- Fm-3m ThN(100) on F-43m BeTe(110): ML-r²SCAN+rVV10 with HSE06 band edges (remark: this method failed a lab check) Schottky barrier height for holes 1.46 eV
- orthorhombic BaPd(010)/TiO2(112) (I41/amd) interface: ML-r²SCAN+rVV10 with HSE06 band edges (remark: this method failed a lab check) Schottky barrier height for holes 3.34 eV
- trigonal Sb2Te(0001)/orthorhombic Y3GaO6(110) interface: ML-r²SCAN+rVV10 with HSE06 band edges (remark: this method failed a lab check) Schottky barrier height for holes 2.30 eV
- AlB2-type YSi2(10-10)/tetragonal AlInP2(100) [zincblende (110)] interface: ML-r²SCAN+rVV10 with HSE06 band edges (remark: this method failed a lab check) Schottky barrier height for holes 1.24 eV
- cubic YSb(100)/orthorhombic PdS2(001) interface: ML-r²SCAN+rVV10 with HSE06 band edges (remark: this method failed a lab check) Schottky barrier height for holes 0.64 eV
- fcc Cu(111)/cuprite Cu2O(111) interface: ML-r²SCAN+rVV10 with HSE06 band edges (remark: this method failed a lab check) Schottky barrier height for holes 1.04 eV
- cubic Ti2C(100)/orthorhombic Sr2Nb2O7(010) interface: ML-r²SCAN+rVV10 with HSE06 band edges (remark: this method failed a lab check) Schottky barrier height for holes 4.08 eV
- marcasite-type NiSb2(101)/cubic CaO(100) interface, coincidence cell 2: ML-r²SCAN+rVV10 with HSE06 band edges (remark: this method failed a lab check) Schottky barrier height for holes 2.09 eV
- Fm-3m Pt(110) on Fddd Sc2Se3(001): ML-r²SCAN+rVV10 with HSE06 band edges (remark: this method failed a lab check) Schottky barrier height for holes 0.82 eV
- cubic Sr3SnO(100)/tetragonal WO3(001) interface: ML-r²SCAN+rVV10 with HSE06 band edges (remark: this method failed a lab check) Schottky barrier height for holes 2.39 eV
- L12 VIr3(100)/orthorhombic SrHfO3(010) interface: ML-r²SCAN+rVV10 with HSE06 band edges (remark: this method failed a lab check) Schottky barrier height for holes 3.61 eV
- I4/mmm TiAl3(112) on F-43m AlSb(111)B, fit 2: ML-r²SCAN+rVV10 with HSE06 band edges (remark: this method failed a lab check) Schottky barrier height for holes 0.45 eV